# Learned estimates of DFT results for known or invented materials (not first-principles results)

According to ML-r2SCAN+rVV10, ordered MgSe0.8S0.2 in Immm, #71 (300 K) has a lattice thermal conductivity at a crystallite size of 100 nm of 3.1 W/(m K).
At the ML-DFT-r2SCAN level, Sc15GdO24 in C2, #5 (300 K) shows a lattice thermal conductivity at a crystallite size of 100 nm of 5 W/(m K).
At the ML-r2SCAN+rVV10 level, MgCd2ZnSe4 in I-4, #82 (300 K) shows a lattice thermal conductivity at a crystallite size of 100 nm of 2.5 W/(m K).
At the ML-r2SCAN+rVV10 level, Mg2SbH in P-1, #2 (300 K) shows a lattice thermal conductivity at a crystallite size of 100 nm of 1.5 W/(m K).
According to ML-DFT-r2SCAN, Sr4AgSb3O12 in Im-3m, #229 (300 K) has a lattice thermal conductivity at a crystallite size of 100 nm of 1.4 W/(m K).
At the ML-r2SCAN+U level, SbNiO3 in R3 (at 300 K) shows a lattice thermal conductivity at a crystallite size of 100 nm of 3.7 W/(m K).
At the ML-DFT-r2SCAN level, Zn2(BO3)(OH) in P21, #4 (300 K) shows a lattice thermal conductivity at a crystallite size of 100 nm of 2.6 W/(m K).
According to ML-r2SCAN+U, orthorhombic gadolinium orthoferrite (300 K) has a lattice thermal conductivity at a crystallite size of 100 nm of 3.7 W/(m K).